Estimates, from a fitted model

Columns: ML-estimated Debye temperature [kelvin]; ML-estimated shear modulus G [GPa]; ML-estimated volume modulus [GPa]; ML-estimated volume per atom [Å³]
KYAs2, 240 22.2 40.5 28.0
La0.0392Pr0.9408Sb0.81Te1.21, 220 31.1 60 30.2
Ba0.85Ir3.96Rh0.04As12 (No. 204), 310 74 140 19.02
La0.99Pr0.01AgBi2 (No. 129), 190 26.4 64 27.8
Ba5Bi5Dy4, 160 21.8 37.4 36.0
BaNi4As12, 320 52 95 18.56
Fe5CuP6S15, 290 19.6 34.9 19.35
Pr3CoSn2, 210 27.6 58 27.1
ZrP1.8S0.2, 490 78 141 17.13
Re7Ho3, 240 64 211 18.19
Dy3Nb, 180 23.3 51 27.6
Sr2EuCl7, 220 14.7 35.0 26.9
Mg3Pt4Ge6, 280 45.6 128 17.05
CaBiO (No. 186), 200 24.3 53 22.2
TeSbBr3F6, 140 6.6 12.5 23.0
LaHf2B2C, 390 95 141 15.39
MgCu2Sb2, 250 28.4 66 20.0
LaCrO2.34N0.66, 490 101 174 11.83
ErAgRuF8, 250 19.4 47.6 14.11
TiGa2, 430 70 108 15.83
Nb20.4Ru4.56Rh1.14Ge3.9, 390 97 220 16.66
BaLa0.76Gd0.24Mn2O5, 400 65 122 13.52
Rb4CdAs2 (No. 166), 140 6.6 15.3 42.2
HfB4Fe3, 630 145 235 9.26